Approximate values from a learned model for real and hypothetical materials (not first-principles results).

ML-HSE predicts that N_O in monoclinic tin niobate (SnNb2O6) in C2/c (remark: further charges may be stable) has an acceptor level (0/−) above E_v of 0.42 eV. ML-r²SCAN predicts that a monoclinic MgPN3O11(021) slab in Cc has a VBM depth below vacuum of 8.12 eV. ML-r²SCAN+rVV10 with HSE06 band edges predicts that tetragonal NbPd3(001) deposited on orthorhombic ZnSiN2(010) (remark: this method failed a lab check) has an n-type SBH of 2.17 eV. ML-HSE gives a-S0.57As0.27Si0.16 (remark: a learned potential made the glass) an estimated band gap excluding tail states of 2.97 eV.